* Sr₂Th₆InCCl₁₆ in Pnma: ML-r2SCAN+rVV10 energy of the lowest plasmon mode 3.8 eV
* ScFe₂Bi in Pmma: ML-r²SCAN absorptive part of the interband relative permittivity at 1.5 eV 23.3
* Sr₃ZrSi₆Sn₃O₂₃ in P3m1, at a temperature of 300 K: ML-r²SCAN κL 1.63 W/(m K)
* K₅Eu₄Si₄O₁₆F in I4̄: ML-r²SCAN elastic modulus c33 169 GPa
* Hf5TiAu6 in Immm: ML-r²SCAN atomization energy per atom 5.22 eV per atom
* InAlN (18.75% In)/In₀.₃₁₂₅Al₀.₄₃₇₅Ga₀.₂₅N heterojunction (substrate: Al₀.₆₂₅Ga₀.₃₇₅N(0001)): ML-HSE06 + spin-orbit coupling predicted Eg(In₀.₃₁₂₅Al₀.₄₃₇₅Ga₀.₂₅N) 2.66 eV
* Rb₂WBr₃N in Amm2: ML-HSE predicted smallest same-k valence-to-conduction gap with SOC 1.89 eV
* KCrP₂O₇ in P2₁/c: ML-r2SCAN+U predicted V(dE_g/dV) -3.01 eV